Predictions of a model fitted to DFT for materials that may not exist.

ML-r2SCAN+rVV10 gives a CdSe(10-12) slab [P3_221, No. 154] a surface energy of 0.45 J/m2.